Approximate values from a learned model (not simulated directly):

Calculations on Nb2AlP (space group P63/mmc, #194) with ML-r2SCAN meta-GGA yield an interband ε2 (1.5 eV) of 24. With ML-r2SCAN meta-GGA, we obtain for MgAl4 (space group Im-3m) an interband ε2 (1.5 eV) of 38. With ML-r2SCAN meta-GGA, we obtain for Nb4ZnH2In (space group P1) an interband ε2 (1.5 eV) of 27. Calculations on Ir6In5Au (space group Immm) with ML-r2SCAN meta-GGA yield an interband ε2 (1.5 eV) of 21.